## Hf₃Al on top of amorphous ZrO₂, with 7 O/nm² at the interface
ML-r²SCAN results
remark: a learned potential made the glass
unrelaxed work of separation: 3.48 J/m²